Estimated by a model fitted to DFT

CaF₂ (111) on a Bi₂O₂Te (101) substrate was studied in ML-estimated r²SCAN+rVV10, where its work of separation equals 0.31 J/m².